Estimated by a model fitted to DFT

{"formula": "AlN", "case": "W_Al–Be_Al center", "xc": "ML-predicted HSE06", "binding energy for n-type limit, EF = Ec (isolated defects minus complex) [eV]": -0.51}
{"formula": "monoclinic HfO2", "sg": "P21/c", "case": "W on Hf's site next to interstitial Cr", "xc": "ML-HSE06", "binding energy for W_Hf[2+] + Cr_i[3+] -> (W_Hf–Cr_i)[5+] (isolated defects minus complex) [eV]": -1.08}
{"formula": "θ-Al2O3", "sg": "C2/m, No. 12", "case": "Hf_Al–Ag_Al center", "xc": "estimated HSE06", "binding energy for n-type limit, EF = Ec (isolated defects minus complex) [eV]": -0.24}
{"formula": "baddeleyite (ZrO2)", "case": "P_Zr–Cl_O center", "xc": "estimated HSE06", "binding energy for neutral defects (isolated defects minus complex) [eV]": 2.26}
{"formula": "monoclinic ordered Hf0.5Zr0.5O2", "sg": "Pc, No. 7", "case": "O_i–In_Hf center, atomically ordered alloy", "xc": "ML-estimated HSE06", "binding energy for n-type limit, EF = Ec (isolated defects minus complex) [eV]": -0.02}
{"formula": "4H-SiC", "sg": "P6_3mc, No. 186", "case": "F_C–F_C center", "xc": "estimated HSE06", "binding energy for F_C[+] + F_C[3+] -> (F_C–F_C)[4+] (isolated defects minus complex) [eV]": 0.11}
{"formula": "wurtzite GaN", "sg": "P63mc", "case": "Cd on Ga's site next to interstitial C", "xc": "estimated HSE06", "binding energy for Cd_Ga[-] + C_i[0] -> (Cd_Ga–C_i)[-] (isolated defects minus complex) [eV]": 0.44}
{"formula": "2H-WS2", "case": "Li_i–N_S center", "xc": "ML-HSE06", "binding energy for N_S[-] + Li_i[+] -> (N_S–Li_i)[0] (isolated defects minus complex) [eV]": 0.92}
{"formula": "2H-MoS2", "case": "Zr_Mo–Se_S center", "xc": "surrogate HSE06", "binding energy for neutral defects (isolated defects minus complex) [eV]": -0.06}
{"formula": "Ge", "case": "Te_Ge–S_Ge center", "xc": "ML-estimated HSE06", "binding energy for neutral defects (isolated defects minus complex) [eV]": 1.67}
{"formula": "cubic ZnS", "case": "Sc_Zn–Fe_Zn center", "xc": "ML-predicted HSE06", "binding energy for neutral defects (isolated defects minus complex) [eV]": 0.41}
{"formula": "MgO", "case": "V_O–Ge_Mg center", "xc": "surrogate HSE06", "binding energy for p-type limit, EF = Ev (isolated defects minus complex) [eV]": -1.61}
{"formula": "h-BN", "sg": "P6_3/mmc, No. 194", "case": "Be_i–O_N center", "xc": "estimated HSE06", "binding energy for O_N[0] + Be_i[0] -> (O_N–Be_i)[0] (isolated defects minus complex) [eV]": 0.77}
{"formula": "cubic In2O3", "case": "Li_i–Cu_In center", "xc": "ML-HSE06", "binding energy for Cu_In[+] + Li_i[+] -> (Cu_In–Li_i)[2+] (isolated defects minus complex) [eV]": 0.02}
{"formula": "diamond cubic Si", "sg": "Fd-3m", "case": "Te on Si's site next to interstitial vanadium (V, which isn't a vacancy)", "xc": "ML-predicted HSE06", "binding energy for EF = Ev + Eg/2 (isolated defects minus complex) [eV]": 0.44}
{"formula": "romarchite (SnO)", "case": "N_i–As_Sn center", "xc": "estimated HSE06", "binding energy for neutral defects (isolated defects minus complex) [eV]": 1.34}